Approximate values from a learned model for possibly hypothetical materials:

Within ML-r²SCAN with HSE06's shift, a-Si0.96Zr0.04O0.78N0.81 (remark: a learned potential made the glass; this method failed a lab check) is found to have an estimated E_Tauc of 4.11 eV.